Values estimated by a neural network for known or invented materials

ML-r2SCAN+U run on TiNb3(PO4)6 (space group P1) finished: effective mass of electrons = 5.9 m_0